Estimates, from a fitted model

Columns: ML-estimated index of refraction; ML-estimated thermal conductivity k [W m⁻¹ K⁻¹]; ML-estimated highest optical mode frequency [cm-1]; ML-estimated bandgap [eV]; ML-estimated formation enthalpy [eV per atom]
Rb4CrInGe2F18 is 1.40, 0.92, 671, 4.4, -2.9
Pb0.552Cd0.2675Sr0.0055Ca0.175F2 is 1.68, 0.76, 402, 5.6, -2.7
P213 Rb2Cr3Cu2O12 is 1.95, 1.73, 969, 1.4, -1.7
K0.93Na0.07FeS2O8 is 1.69, 3.32, 1253, 2.6, -1.8
chalcopyrite BeSnP2 is 3.18, 19.2, 593, 1.6, -0.27
Tl2GeF6 is 1.61, 1.11, 582, 5.6, -2.3
Cs5CoHg3Br4Cl9 is 1.76, 0.352, 316, 2.8, -1.5
Sc4SiPFeSe8 is 2.96, 1.34, 456, 1.0, -1.4
Sr2LaO3F is 1.85, 1.83, 543, 5.3, -3.5
NaLiTeO4 is 1.71, 2.91, 771, 3.8, -1.7
BaSnB2O6 is 1.75, 4.69, 1270, 4.7, -2.7
Pb0.69Cd0.31F2 is 1.72, 0.90, 387, 5.3, -2.4
ZnPtO2 is 2.68, 47.2, 643, 1.4, -1.1
KNbCl6 is 1.89, 0.90, 367, 2.8, -1.7
NaInH2DyO5 is 1.80, 2.38, 1884, 4.3, -2.2
Ba3Y4S9 is 2.34, 1.70, 336, 3.0, -2.4